Neural-network predictions

When non-crystalline Si-Y-Mg-O-N (cation ratio Si:Y:Mg = 90:6:4, N/(N+O) = 0.33) is calculated with ML-r2SCAN (remark: a learned potential made the glass), the estimated band gap (tail states included) is 3.57 eV.

We ran ML-r2SCAN+rVV10 with HSE06 band edges on R-3m NaHoS2(0001) on C2/c Ta2O5(100) (remark: 4f levels left out) and found that its valence band offset of the film with respect to the substrate is 4.22 eV.

We ran ML-r2SCAN with HSE06 band edges on a film of TaC on 3C-SiC(001) (remark: this method failed a lab check) and found that its Schottky barrier height for electrons is 0.32 eV.

We ran ML-r2SCAN+rVV10 on Fm-3m Ag(100) on Pbam Ru5Si3(100), fit 3 (remark: this method failed a lab check) and found that its work of interfacial separation is 2.76 J/m^2.

We ran ML-r2SCAN on the (101) surface of Ca2IrO4 in I41/acd and found that its work function Φ is 3.56 eV.

When non-crystalline Si–Se (24 at.% Si and 76 at.% Se) is calculated with an ML model of a learned potential, the mass density is 3.32 g/cm3.

We ran ML-r2SCAN on RaAcLaThP4 in I212121 and found that its estimated E_gap is 0.59 eV.

We ran ML-r2SCAN on an YOsO4(11-1) slab in No. 14 and found that its surface energy σ is 1.24 J/m^2.